Learned estimates of DFT results.

When Ca3In4Ga (I4/mmm) is calculated with ML-r²SCAN, the unscreened plasma frequency is 5.10 eV.